Compound & Space group & Case & Theory & Remark & Result \\
\hline
a-Y0.9Ta0.1O1.6/GaN stack & - & - & ML-r2SCAN with hybrid band edges & a learned potential made the glass; this method failed a lab check & barrier height for electrons going from GaN to Y0.9Ta0.1O1.6 1.49 eV \\
amorphous Hf19Ge29Te3Se49 (at.%) & - & - & ML-r2SCAN with HSE06's shift & a learned potential made the glass; this method failed a lab check & predicted E_Tauc 1.44 eV \\
H16 N2 O1 Si15 & Cc & - & ML-r2SCAN+rVV10 & - & hole effective mass m_h* 3.6 mₑ \\
C2 Cu1 Zr2 & C2/m & (101) surface plane & ML-DFT (r2SCAN) & - & E_vac − E_F 3.64 eV \\
Ga2 Ge3 Ru1 & P-62m & (21-30) surface plane & ML-r2SCAN+rVV10 & - & E_surf 1.16 J/m² \\
ZnCd3Te4 & P-43m & Te vacancy, in the growth that favours it most & ML-r2SCAN+rVV10 with HSE06 band edges & further charges may be stable & midgap formation energy 1.86 eV \\
Ag1 Cs1 K4 Po8 Ta2 & Pm & - & ML-r2SCAN+rVV10 & - & predicted VBM–CBM gap 0.93 eV \\
La2 Ni1 O6 Ti1 & P21/m & - & ML-r2SCAN+U and HSE06 & - & electronic dielectric constant 4.94 \\
RhSi/ZnTe (110) interface & - & - & ML-DFT (r2SCAN) & - & interfacial energy σ 1.37 J/m² \\
amorphous GeO2–WO3–ZnO–Ga2O3 (40.7 mol% GeO2, 26.4 mol% WO3, 23.1 mol% ZnO, 9.9 mol% Ga2O3) & - & - & ML-r2SCAN+rVV10 & a learned potential made the glass & ΔE_form -1.90 eV/atom \\
Ga2 In2 Y1 & I4/mmm & (112) surface plane & ML-BEEF-vdW, on RPBE's structures & - & BEEF-vdW nitrogen adsorption energy E_ads -0.07 eV \\
Sc3O & Pnma & - & ML-DFT (r2SCAN) & - & K_0 86 GPa \\